These calculated values have been blurred a little, so none is exact.

At the approximate r2SCAN meta-GGA level, the segregation energy E_seg from the In₀.₂₅Ga₀.₇₅As interior for the copper interstitial at the interface between In₀.₂₅Ga₀.₇₅As and the GaAs(001) substrate (1.56×10¹⁴ per cm²) is 0.1 eV.
Modelling I-42d ZnCN2(110) on Pnma YCuS2(100) with approximate r2SCAN+rVV10 with HSE06 band edges, one finds that the CBO (ZnCN₂ relative to YCuS₂) is 1.09 eV.
This section concerns the Zr_Ga–S_O center in β-Ga₂O₃ (remark: S_O–Zr_Ga(+5) may not be converged; the host may rearrange around S_O–Zr_Ga(+5)), whose ε(+5/+3) − Ev in approximate r2SCAN meta-GGA is about 0.4 eV.
For a system consisting of N on O's site next to a vacancy of O in anatase TiO2 (I41/amd) (remark: a level of N_O–v_O may be missing), the approximate HSE06 hybrid DFT metastable Ec − ε(+5/+4) is about 1.9 eV.
Q: What is the approximate HSE06 (Ansatz, unrelaxed) change in electron Schottky barrier height for silicon contacted by amorphous Ti₀.₅₀Si₀.₅₀ (wide sample 6) with B in place of Si at site 5 of plane 2 (4 neighboring Si atoms)? A: 0.13 eV.
For the 3D migration energy Em (upper bound) of magnesium interstitial migration in rutile GeO₂ (2+ charge state), approximate r2SCAN meta-GGA yields 2.37 eV.
Modelling magnesium in molybdenum at 450 K with approximate r2SCAN meta-GGA, one finds that the free energy of grain boundary segregation is -0.59 eV.
The entry for the 2D heterostructure MoSSe/PdS₂ (remark: this method failed a lab check: barrier for holes) records the approximate r2SCAN+rVV10 with HSE06 band edges VBO (PdS₂ relative to MoSSe) as -0.91 eV.
Property: change in electron Schottky barrier height; system: the Si₀.₅Ge₀.₅/amorphous Ti₀.₅₀(Si,Ge)0.50 interface (sample 1) with P in place of Si at site 1 of layer 3 (neighboring atoms: 2 Ge and 2 Si); approximate HSE06 (VASP, unrelaxed, k points: 4) value: -0.8 eV.
In approximate r2SCAN meta-GGA, the metastable ε(0/-1) − Ev associated with Ga on Mg's site next to Ga on Mg's site in MgO (Fm-3m) is 5.13 eV.
